Estimates from a network trained on simulations for possibly hypothetical materials

* amorphous Zr79Nb17Mg4 oxide: ML-r²SCAN+rVV10 (remark: a learned potential made the glass) E 130 GPa
* amorphous Ni72Ta28: ML-DFT-r2SCAN (remark: a learned potential made the glass; the modulus is about 15% above a fully relaxed glass's) E 147 GPa
* amorphous Si51La41B8 oxide: ML-r²SCAN+rVV10 (remark: a learned potential made the glass) E 71 GPa
* melt-quenched amorphous ZrTeSiOx (Zr:Te:Si = 47:38:15): ML-r²SCAN+rVV10 (remark: a learned potential made the glass) E 72 GPa
* amorphous Si66N15Ca14La5 oxide: ML-r²SCAN+rVV10 (remark: a learned potential made the glass) E 67 GPa
* melt-quenched amorphous titanium germanium silicon oxide (Si/(Ti+Ge+Si) = 0.12, Ge/(Ti+Ge+Si) = 0.11): ML-r²SCAN+rVV10 (remark: a learned potential made the glass) E 103 GPa
* a-Fe–Mo–B (73 at.% Fe, 10 at.% Mo and 17 at.% B): ML-DFT-r2SCAN (remark: a learned potential made the glass; the modulus is about 15% above a fully relaxed glass's) E 168 GPa
* melt-quenched amorphous BSrOx (B:Sr = 85:15): ML-r²SCAN+rVV10 (remark: a learned potential made the glass) E 47 GPa